{"compound": "C10H8CoN14 (10-1)", "space_group": "C2/c", "method": "ML-r²SCAN+rVV10", "ionization potential [eV]": 5.6}